C10H10BrCrNO3 in #2 by ML-r2SCAN+rVV10 -> electron effective mass 11.4 m_e
CsNaSiF6 in #62 by ML-r2SCAN meta-GGA -> electron effective mass 0.53 m_e
K2YCeTe4 in #10 by ML-r2SCAN+rVV10 -> electron effective mass 6.6 m_e
RbCr3O5 in C2/m by ML-r2SCAN+U -> electron effective mass 4.8 m_e
Ac2SPF in #156 by ML-r2SCAN meta-GGA -> electron effective mass 0.48 m_e
Rb2Li3Cl5 in #12 by ML-r2SCAN+rVV10 -> electron effective mass 0.47 m_e
Si4B30As4P in P-1 by ML-r2SCAN+rVV10 -> electron effective mass 0.61 m_e
C15H13ClN2O3 in #2 by ML-r2SCAN+rVV10 -> electron effective mass 7.7 m_e
CuSnSeF in #129 by ML-r2SCAN meta-GGA -> electron effective mass 0.32 m_e
TaTl2Ge2SbS10 in #4 by ML-r2SCAN+rVV10 -> electron effective mass 1.30 m_e
C9H10Se3O9Sm in P-1 by ML-r2SCAN+rVV10 -> electron effective mass 5.8 m_e
SrBr6 in #2 by ML-r2SCAN+rVV10 -> electron effective mass 0.96 m_e